Estimates, from a fitted model

Columns: ML-estimated band gap [eV]; ML-estimated thermal conductivity κ [W/mK]; ML-estimated high-frequency dielectric constant; ML-estimated volume per atom [Å^3]
AsH<sub>5</sub>NO<sub>6</sub>Te: 4.08 0.99 3.04 10.69
AgFS<sub>10</sub>Ta<sub>2</sub>: 1.66 1.16 6.4 21.7
As<sub>3</sub>Ge<sub>2</sub>K: 0.98 2.97 9.7 26.7
Ag<sub>3</sub>B<sub>3</sub>La<sub>2</sub>O<sub>9</sub>: 3.15 1.59 3.67 13.11
Cd<sub>0.95</sub>Pb<sub>0.05</sub>I<sub>2</sub> (P6<sub>3</sub>mc, #186): 3.21 0.64 5.01 36.5
GaP<sub>0.8</sub>Sb<sub>0.2</sub>: 1.79 15.3 10.1 21.8
Zn<sub>0.3</sub>Cd<sub>0.7</sub>Ga<sub>2</sub>Se<sub>4</sub>: 2.40 2.14 6.5 24.9
AuMnSbSe<sub>3</sub>: 1.03 0.75 12.6 23.9